Predictions of a model fitted to DFT (not first-principles results)

[ML-HSE06 + spin-orbit coupling] Al0.1875Ga0.8125As/InAs0.4375P0.5625 on In0.625Al0.375As(001) (remark: this method failed a lab check): valence-band edge of Al₀.₁₈₇₅Ga₀.₈₁₂₅As above that of InAs₀.₄₃₇₅P₀.₅₆₂₅ = 0.29 eV
[ML-r2SCAN+rVV10] Ba(110) on CaZrO3(001) (orthorhombic perovskite structure) (remark: this method failed a lab check): W_sep = 0.90 J m⁻²
[ML-r2SCAN+rVV10] amorphous Li58Ta42 oxide (remark: a learned potential made the glass): E = 88 GPa
[ML-r2SCAN, quasi-harmonic to first order] rhombohedral Sc₅NbCoC₄ (R3̄m): mean linear thermal expansion coefficient at 300 K from r2SCAN = 7.4 ppm/K
[ML-HSE06+D3] Ca7(SH)S6Cl (P21/m): ΔHf = -2.19 eV per atom
[ML-hybrid DFT (HSE06)] rhombohedral MgAl₃SbO₈ (R3̄m), missing aluminum atom (V_Al) (remark: further charges may be stable): (0/-) CTL above the VBM = 1.68 eV
[ML-r2SCAN+rVV10] non-crystalline Hf₀.₅₆Mg₀.₂₃Lu₀.₂₁O₁.₆₆₅ (remark: a learned potential made the glass): mass density (ρ) = 8.42 g/cm^3
[ML-r2SCAN+rVV10] cubic ordered Rb₀.₅Li₀.₅Te₂ (P2₁3): bulk modulus B0 = 15.6 GPa